Read every value below as a machine-learned estimate of what the stated method would give, not as a calculation or measurement. Some random noise has been added.

With the surrogate HSE06 functional, the pairwise binding energy for the nearest-neighbour configuration of interstitial Co and the Pt-on-Ge substitution in SiGe, ordered as zinc blende (the real alloy is random) (remark: all defects neutral) works out to about 1.5 eV.
For reference, the surrogate HSE06 pair dissociation energy (energy needed to split the neutral pair into isolated neutral defects) for a single Li atom replacing Ge and a single Ba atom replacing Si side by side in SiGe, ordered as zinc blende (the real alloy is random) is about 2.9 eV.
For one N atom in an interstitial position immediately neighbouring the Ru_i defect in SiGe, ordered as zinc blende (the real alloy is random), we find the surrogate HSE06 pairing energy (isolated neutral defects minus neutral pair, positive if bound) to be 1.7 eV.
Within surrogate HSE06, the neutral complex binding energy for Ge (Fd-3m) containing F at an interstitial site and the Hf interstitial as nearest neighbours comes to about 1.7 eV.
Result for interstitial Cr with a single Br atom replacing Si as its nearest neighbour in SiGe, ordered as zinc blende (the real alloy is random), surrogate HSE06 level, binding energy (neutral pair relative to its separate neutral parts, positive if bound): 1.6 eV.
With exchange and correlation described by surrogate HSE06, the binding energy for interstitial Pd paired with the Li interstitial at nearest-neighbour distance in Si (Fd-3m) (remark: all defects neutral) is 0.9 eV.
For N at a site normally held by Si paired with an interstitial F atom at nearest-neighbour distance in SiGe, the surrogate HSE06 binding energy (cost of moving the two defects far apart, all species neutral) is 1.5 eV.
When the Sn2Sb2V cluster in germanium is treated with surrogate HSE06, the total neutral-cluster binding energy is 3.7 eV.
If surrogate HSE06 is used for the 1NN complex of an extra Li atom between lattice sites with one Co atom in place of a host Si atom in silicon, the resulting pair binding energy (energy of the isolated neutral defects minus that of the neutral pair) is 1.78 eV.
For a system consisting of a defect pair in SiGe, ordered as zinc blende (the real alloy is random) with Bi substituting for Si next to one Sc atom in place of a host Si atom, the surrogate HSE06 defect-pair binding energy (all species neutral, positive for attraction) is about 1.3 eV.
Note that the surrogate HSE06 binding energy (separated minus paired, all defects neutral) for the nearest-neighbour configuration of Zn substituting for Si and F at an interstitial site in silicon is 1.8 eV.
Surrogate HSE06 | the Ti-on-Si substitution next to one Ti atom in place of a host Si atom in silicon | pair dissociation energy (energy needed to split the neutral pair into isolated neutral defects) | about 1.93 eV
